Task: estimate the ML-r²SCAN result for Sc₁₅.₆Si₁₄.₁Ta₈.₄O₄₀.₉N₂₁.₁ glass (remark: a learned potential made the glass).
Answer: estimated E_gap (incl. tail states) 2.84 eV

Q: What does ML-HSE give for SbTeS glass (atomic ratio Sb:Te:S = 18:44:38) (remark: a learned potential made the glass)?
A: The estimated energy gap excluding band tails is 1.36 eV.

Task: estimate the ML-HSE result for AsS glass (atomic ratio As:S = 49:51) (remark: a learned potential made the glass).
Answer: estimated energy gap excluding band tails 2.47 eV

Q: What does ML-HSE give for SiTeSe glass (atomic ratio Si:Te:Se = 19:60:21) (remark: a learned potential made the glass)?
A: The estimated energy gap excluding band tails is 1.63 eV.

Q: What does ML-r²SCAN+D3 give for amorphous Si8Sb5Te87 (at.%) (remark: a learned potential made the glass)?
A: The estimated energy gap excluding band tails is 0.92 eV.

Task: estimate the ML-HSE result for amorphous Si50Sc50 oxynitride with 9% N (remark: a learned potential made the glass).
Answer: estimated E_gap (incl. tail states) 4.77 eV

Task: estimate the ML-HSE result for amorphous Si62Al28Ti10 oxide (remark: a learned potential made the glass).
Answer: estimated E_gap (incl. tail states) 4.57 eV

Q: What does ML-r²SCAN give for amorphous Si46Sr28La26 oxide (remark: a learned potential made the glass)?
A: The estimated E_gap (incl. tail states) is 4.38 eV.

Q: What does ML-r²SCAN give for Si₁₆.₉Al₁₃Sr₈.₄O₆₁.₇ glass (remark: a learned potential made the glass)?
A: The estimated E_gap (incl. tail states) is 4.36 eV.

Q: What does ML-HSE give for GeSbTe glass (atomic ratio Ge:Sb:Te = 12:71:17) (remark: a learned potential made the glass)?
A: The estimated energy gap excluding band tails is 1.16 eV.

Q: What does ML-r²SCAN+D3 give for GeAsTeSe glass (atomic ratio Ge:As:Te:Se = 9:20:59:12) (remark: a learned potential made the glass)?
A: The estimated energy gap excluding band tails is 1.06 eV.

Q: What does ML-r²SCAN give for Si₁₇.₄Sr₁₁.₉Sc₆.₃Ti₄O₅₃.₂N₇.₃ glass (remark: a learned potential made the glass)?
A: The estimated E_gap (incl. tail states) is 3.01 eV.